Calculated results with some random noise added

baddeleyite-type HfO2, La replacing Hf paired with In replacing Hf (La_Hf–In_Hf) by approximate HSE (remark: the host may rearrange around In_Hf–La_Hf(0)) => binding energy ((In_Hf–La_Hf)^× from In_Hf^× + La_Hf^×, isolated defects minus complex) 1.23 eV